At the ML-DFT (r2SCAN) level, LiNb₃Al₈ [No. 111] shows an elastic stiffness C13 of 57 GPa.
At the ML-r²SCAN+U level, Mn₃TeO₈ [No. 36] shows an elastic stiffness C13 of 79 GPa.
According to ML-r²SCAN+rVV10, TiPo₂ [No. 186] has an elastic stiffness C13 of 13 GPa.
At the ML-DFT (r2SCAN) level, Sc₄Ru₂CaGe₄ [No. 7] shows an elastic stiffness C13 of 63 GPa.
According to ML-DFT (r2SCAN), SrPt(AsO₄)₂ [No. 12] has an elastic stiffness C13 of 40 GPa.
At the ML-r²SCAN+rVV10 level, Ca₃Rh₂ [No. 36] shows an elastic stiffness C13 of 32 GPa.
At the ML-r²SCAN+rVV10 level, Cs₄K₃Sm₂Y₅S₁₄ [No. 79] shows an elastic stiffness C13 of 21 GPa.
At the ML-r²SCAN+U level, RhVF₆ [No. 148] shows an elastic stiffness C13 of 40 GPa.
At the ML-DFT (r2SCAN) level, YCoAl [No. 12] shows an elastic stiffness C13 of 47 GPa.
According to ML-DFT (r2SCAN), In₈Ga₉Ge₃Pd₁₄ [No. 146] has an elastic stiffness C13 of 87 GPa.
At the ML-DFT (r2SCAN) level, La3FeIr [Cmme] shows an elastic stiffness C13 of 32 GPa.
At the ML-r²SCAN+rVV10 level, Ba₆Pd₂Zn [No. 69] shows an elastic stiffness C13 of 11 GPa.
At the ML-DFT (r2SCAN) level, Ba₃Pd₂O₆ [No. 47] shows an elastic stiffness C13 of 61 GPa.
At the ML-DFT (r2SCAN) level, La₂GaGe [No. 11] shows an elastic stiffness C13 of 34 GPa.
At the ML-DFT (r2SCAN) level, ScCu₂Si₂ [No. 139] shows an elastic stiffness C13 of 93 GPa.
According to ML-DFT (r2SCAN), TaV₂Pd₈ [No. 12] has an elastic stiffness C13 of 130 GPa.